These calculated values have been blurred a little, so none is exact

Within approximate HSE06, interstitial vanadium diffusion in rutile GeO2 in #136 (2+ charge state, unpaired electrons: 3) is found to have a ΔEm ([0 0 1] direction) of 1.75 eV.
Within approximate HSE06, a complex of a vacancy on the silicon site and an oxygen interstitial in silicon is found to have a binding energy of the complex formed via v_Si(0) + O_i(0) → v_Si–O_i(0) of 2.06 eV.
Diffusing Mn interstitials in the +2 charge state in SrTiO3 in I4/mcm (tetragonal, unpaired electrons: 3) was studied in approximate r2SCAN (remark: If the spin changes on the way, to 5 unpaired electrons, the barrier in r2SCAN in the smaller cell could be as low as 1.53 eV), where its migration barrier (in all three dimensions) equals 2.04 eV.
Within approximate HSE06, the Sc_Mg substitutional defect adjacent to the Mg monovacancy in rock-salt MgO is found to have a location of ε(0/-1) above the valence band edge of 0.5 eV.